Output of a DFT surrogate for materials that may not exist.

Mo3Re3Ni2B (P-62m, No. 189) by ML-r2SCAN meta-GGA → size of the spin polarisation at Fermi level 2.0 %
ordered Al0.5In0.5ZnFe4 (P-31m, No. 162) by ML-r2SCAN meta-GGA → size of the spin polarisation at Fermi level 38.1 %
ThMn2SiC (Cmcm, No. 63) by ML-r2SCAN+rVV10 → size of the spin polarisation at Fermi level 0.0 %
MnIrSb6 (Pn-3, No. 201) by ML-r2SCAN+rVV10 → size of the spin polarisation at Fermi level 24.2 %